Surrogate-model predictions

Crystal; Functional; Remark; Work of separation [J/m²]
NbRu(110)/PbSe(100) interface; ML-estimated r²SCAN+rVV10; this method failed a lab check: work of separation; 2.23
Hf5Si3(10-10)/TiSi2(021) [Cmcm] interface; ML-estimated r²SCAN+rVV10; -; 3.72
NiSb(0001)/Nb(111) interface; ML-estimated r²SCAN+rVV10; -; 3.7
Ti2GaC(0001)/HfRu(111) interface; ML-estimated r²SCAN+rVV10; -; 4.66